Approximate values: calculated results with some random noise added.

For the C_N–V_N center in h-BN (remark: C_N–v_N(+2) has rearranged away from the named sites), the approximate r2SCAN E_bind for (C_N–V_N)²⁺ from C_N⁺ + V_N⁺ (isolated defects minus complex) is about 0.46 eV.
Based on approximate r2SCAN+rVV10 with HSE06 band edges, the CBO (GeBi2Te4 relative to Sb2Te2Se) for a vertical GeBi2Te4/Sb2Te2Se heterostructure of monolayers is estimated at about -0.22 eV.
At the approximate r2SCAN+rVV10 with HSE06 band edges level, the VBO (MoS2 relative to WTeSe) for a vertical WTeSe/MoS2 heterostructure of monolayers (remark: this method failed a lab check: barrier for holes) is about -0.5 eV.
In the case of the heterojunction formed by GaP on (001)-oriented Si, the CBO (GaP relative to Si) from approximate r2SCAN is about 0.27 eV.
The predicted Em along [0 0 1] for K_i diffusion in α-quartz GeO2 (+1 charge state), using approximate r2SCAN, is 0.20 eV.
For A15 Nb3Au(100) on C49 ZrSi2(010), the W_sep at the approximate r2SCAN+rVV10 level of theory is about 4.83 J/m².
The approximate r2SCAN with HSE06 band edges data give the hole injection barrier for the LuB2/GaN(0001) interface (remark: this method failed its lab check) as about 2.6 eV.
The 3D migration barrier obtained with approximate r2SCAN for Pt_i diffusion in rhombohedral AlLaO3 (neutral) is 1.40 eV.
